{"compound": "film of hexagonal ZnO(10-10) on cubic Si(100), fit 2", "method": "ML-r2SCAN+rVV10", "remark": "this method failed a lab check", "work per unit area to separate the interface into two free surfaces [J/m²]": 2.06}
{"compound": "film of rhombohedral BiFeO3(11-20) on cubic Ge(111)", "method": "ML-r2SCAN+rVV10", "remark": "this method failed a lab check", "work per unit area to separate the interface into two free surfaces [J/m²]": 1.66}
{"compound": "film of hexagonal LaGa2(0001) on cubic CdS(111)A", "method": "ML-r2SCAN+rVV10", "remark": "this method failed a lab check", "work per unit area to separate the interface into two free surfaces [J/m²]": 2.27}
{"compound": "film of cubic Li3Sb(110) on cubic BaF2(110), fit 2", "method": "ML-r2SCAN+rVV10", "remark": "this method failed a lab check", "work per unit area to separate the interface into two free surfaces [J/m²]": 0.81}
{"compound": "Fm-3m HfO2(111) on P63/mmc WSe2(0001)", "method": "ML-r2SCAN+rVV10", "remark": "this method failed a lab check", "work per unit area to separate the interface into two free surfaces [J/m²]": 0.37}
{"compound": "P-3m1 PtSe2(0001) on P4/nmm Ba2OTe(001)", "method": "ML-r2SCAN+rVV10", "remark": "this method failed a lab check", "work per unit area to separate the interface into two free surfaces [J/m²]": 0.37}
{"compound": "film of cubic Co2MnSi(111) on tetragonal SnO2(100)", "method": "ML-r2SCAN+rVV10", "remark": "this method failed a lab check", "work per unit area to separate the interface into two free surfaces [J/m²]": 2.60}
{"compound": "C2/c LiTa3O8(110) on Pmc21 AlGaN2(100) [wurtzite (11-20)], fit 3", "method": "ML-r2SCAN+rVV10", "remark": "this method failed a lab check", "work per unit area to separate the interface into two free surfaces [J/m²]": 1.88}
{"compound": "film of anti-Ruddlesden–Popper Ca4Bi2O(001) on tetragonal FeF2(001)", "method": "ML-r2SCAN+rVV10", "remark": "this method failed a lab check", "work per unit area to separate the interface into two free surfaces [J/m²]": 1.23}
{"compound": "film of cubic TiNiSn(110) on rhombohedral RbSmSe2(10-14), fit 2", "method": "ML-r2SCAN+rVV10", "remark": "this method failed a lab check", "work per unit area to separate the interface into two free surfaces [J/m²]": 1.09}
{"compound": "film of bcc Cs(100) on monoclinic Ga2O3(100)", "method": "ML-r2SCAN+rVV10", "remark": "this method failed a lab check", "work per unit area to separate the interface into two free surfaces [J/m²]": 0.56}
{"compound": "film of tetragonal WB(001) on cubic Pd16S7(110)", "method": "ML-r2SCAN+rVV10", "remark": "this method failed a lab check", "work per unit area to separate the interface into two free surfaces [J/m²]": 3.18}
{"compound": "R-3m Pt2Te3(0001) on Fm-3m CaO(100)", "method": "ML-r2SCAN+rVV10", "remark": "this method failed a lab check", "work per unit area to separate the interface into two free surfaces [J/m²]": 0.40}
{"compound": "P63/mcm Hf5Ge3(10-10) on Fm-3m CaSe(100)", "method": "ML-r2SCAN+rVV10", "remark": "this method failed a lab check", "work per unit area to separate the interface into two free surfaces [J/m²]": 1.28}
{"compound": "film of CdSb-type ZnAs(010) on zinc-blende AlSb(110)", "method": "ML-r2SCAN+rVV10", "remark": "this method failed a lab check", "work per unit area to separate the interface into two free surfaces [J/m²]": 0.85}
{"compound": "film of body-centered tetragonal In(101) on rhombohedral TiNb3O6(10-11)", "method": "ML-r2SCAN+rVV10", "remark": "this method failed a lab check", "work per unit area to separate the interface into two free surfaces [J/m²]": 0.81}
{"compound": "film of rhombohedral Al2O3(01-12) on tetragonal SrMoO4(101)", "method": "ML-r2SCAN+rVV10", "remark": "this method failed a lab check", "work per unit area to separate the interface into two free surfaces [J/m²]": 0.97}
{"compound": "film of zinc-blende ZnTe(111)A on tetragonal Cu2HgSiTe4(001)", "method": "ML-r2SCAN+rVV10", "remark": "this method failed a lab check", "work per unit area to separate the interface into two free surfaces [J/m²]": 0.81}
{"compound": "film of tetragonal W2B(001) on cubic GaAs(110)", "method": "ML-r2SCAN+rVV10", "remark": "this method failed a lab check", "work per unit area to separate the interface into two free surfaces [J/m²]": 3.00}
{"compound": "film of rock-salt NaI(100) on hexagonal BN(0001)", "method": "ML-r2SCAN+rVV10", "remark": "this method failed a lab check", "work per unit area to separate the interface into two free surfaces [J/m²]": 0.24}
{"compound": "film of rhombohedral Bi4Se3(0001) on orthorhombic As2O5(100)", "method": "ML-r2SCAN+rVV10", "remark": "this method failed a lab check", "work per unit area to separate the interface into two free surfaces [J/m²]": 0.78}
{"compound": "film of cubic Ba3SnO(110) on orthorhombic BaGeO3(001)", "method": "ML-r2SCAN+rVV10", "remark": "this method failed a lab check", "work per unit area to separate the interface into two free surfaces [J/m²]": 0.62}
{"compound": "Fm-3m RbCl(100) on P63/mcm Mn5Ge3(0001)", "method": "ML-r2SCAN+rVV10", "remark": "this method failed a lab check", "work per unit area to separate the interface into two free surfaces [J/m²]": 0.55}
{"compound": "P-3m1 SnSe2(0001) on I4/mmm K2UO4(001)", "method": "ML-r2SCAN+rVV10", "remark": "this method failed a lab check", "work per unit area to separate the interface into two free surfaces [J/m²]": 0.29}
{"compound": "film of tetragonal BaZrN2(001) on tetragonal BaTiO3(100)", "method": "ML-r2SCAN+rVV10", "remark": "this method failed a lab check", "work per unit area to separate the interface into two free surfaces [J/m²]": 3.01}
{"compound": "film of α-Pt2Si(100) on monoclinic AlGa3N4(010) [wurtzite (11-20)]", "method": "ML-r2SCAN+rVV10", "remark": "this method failed a lab check", "work per unit area to separate the interface into two free surfaces [J/m²]": 1.90}
{"compound": "film of orthorhombic ScSi(111) on rhombohedral NaLuS2(10-14)", "method": "ML-r2SCAN+rVV10", "remark": "this method failed a lab check", "work per unit area to separate the interface into two free surfaces [J/m²]": 0.80}
{"compound": "film of monoclinic HfZrO4(001) [ferroelectric hafnia (100)] on cubic TiN(100)", "method": "ML-r2SCAN+rVV10", "remark": "this method failed a lab check", "work per unit area to separate the interface into two free surfaces [J/m²]": 2.07}
{"compound": "film of rhombohedral CuAlO2(01-12) on rhombohedral RbPrSe2(0001)", "method": "ML-r2SCAN+rVV10", "remark": "this method failed a lab check", "work per unit area to separate the interface into two free surfaces [J/m²]": 0.21}
{"compound": "film of hexagonal WC(10-10) on hexagonal AlN(11-20)", "method": "ML-r2SCAN+rVV10", "remark": "this method failed a lab check", "work per unit area to separate the interface into two free surfaces [J/m²]": 2.00}
{"compound": "film of cubic ZrRh3(111) on cubic GaN(111)A", "method": "ML-r2SCAN+rVV10", "remark": "this method failed a lab check", "work per unit area to separate the interface into two free surfaces [J/m²]": 3.81}
{"compound": "P21/c MoO2(10-1) on P4/mbm YB4(001)", "method": "ML-r2SCAN+rVV10", "remark": "this method failed a lab check", "work per unit area to separate the interface into two free surfaces [J/m²]": 2.97}